Surrogate-model predictions

| compound | method | remark | result |
|---|---|---|---|
| Fd-3m TiW(110) [bcc (110)] on Pnma NiGe(001) | ML-estimated r2SCAN+rVV10 | - | work of separation per unit area 3.7 J/m² |
| hexagonal niobium nitride (10$\bar{1}$0) grown on magnesium(0001) | ML-estimated r2SCAN+rVV10 | - | work of separation per unit area 1.91 J/m² |
| Pt$_3$Ge(101) grown on iron(110) | ML-estimated r2SCAN+rVV10 | - | work of separation per unit area 4.09 J/m² |
| potassium tantalate (100) grown on cubic zinc sulfide (110) | ML-estimated r2SCAN+rVV10 | - | work of separation per unit area 0.4 J/m² |
| TiW(110) [bcc (110)] grown on zinc tin antimonide (101) | ML-estimated r2SCAN+rVV10 | this method failed a lab check: work of separation | work of separation per unit area 2.45 J/m² |
| zirconium(0001) on rutile-structured ruthenium dioxide (110) | ML-estimated r2SCAN+rVV10 | this method has passed no lab check, and failed one on pairs that react | interface separation energy 6.33 J/m² |
| dititanium nitride (110) grown on silicon(110) | ML-estimated r2SCAN+rVV10 | this method failed a lab check: work of separation | work of separation per unit area 4.32 J/m² |
| K(110) on B-ended ScB2(0001) (aluminium diboride structure) | ML-estimated r2SCAN+rVV10 | this method has passed no lab check, and failed one on pairs that react | interface separation energy 1.82 J/m² |